crystal & functional & unrelaxed work of separation W$_{sep}$ [J m⁻²] \\
\hline
monolayer HfS$_2$ in contact with Ag (100) & ML-r2SCAN+rVV10 & 0.8 \\
monolayer ZrS$_2$ in contact with Cu (111) & ML-r2SCAN+rVV10 & 1.2 \\